These calculated values have been blurred a little, so none is exact.

If you need the segregation energy (from the interior of Si) for Br in an interfacial interstitial site of the Si-on-Si0.75Ge0.25(001) heterostructure (1.66×10¹⁴/cm²) (remark: the alloy is an ordered stand-in), approximate HSE gives 0.04 eV.
Property: migration barrier (along [0 1 0]); system: Ga hopping between interstitial positions in θ-Al2O3 (q=+1); approximate HSE value: 0.75 eV.
In the case of Cd replacing Al or Ga at the interface of AlN grown on GaN(0001) (2.85×10¹⁴/cm²), the segregation energy (from the interior of GaN) from approximate r²SCAN is about -0.1 eV.
System: Ga substituting for Ge in the amorphous layer at the Ti0.33(Si,Ge)0.67/Si0.5Ge0.5 interface (site 6, coordinated by 3 Ti, 1 Ge and 2 Si, sample 3); functional: approximate HSE06 + spin-orbit coupling; shift of the electron barrier: about -0.02 eV.
Approximate HSE puts the binding energy (positive if they attract) (Sc_Al(0) + v_N(-1) → Sc_Al–v_N(-1)) for a N monovacancy paired with Sc substituting for Al in w-AlN at 1.36 eV.
For Tl in place of Ge or Si at the interface of Ge on Si(110) (1.59×10¹⁴ per cm²), the partition energy (inside Ge less inside Si) at the approximate r²SCAN level of theory is -0.4 eV.
Within the approximate r²SCAN approximation, the energy relative to the main interface site (as an interstitial, in the interior of Al0.5Ga0.5As) for Cu as an interstitial at the interface of Al0.5Ga0.5As on GaAs(001) (1.56×10¹⁴ per cm²) takes the value -0.01 eV.
The approximate r²SCAN prediction for the metastable transition level above valence band (+1/0) of Al substituting for Zn paired with Al substituting for Zn in ZnTe (F-43m) is 1.4 eV.
Approximate r²SCAN | W migration by the vacancy mechanism in Mo (Im-3m, bcc, on Mo's site, paired with a vacancy of Mo) | migration barrier (in all three dimensions) | about 1.70 eV
